# Neural-network predictions for real and hypothetical materials

Task: estimate the ML-r2SCAN+rVV10 with HSE06 band edges result for a Ta₂Se contact to ML Bi₂Te₃ (remark: this method failed a lab check).
Answer: Schottky barrier to the conduction band -0.73 eV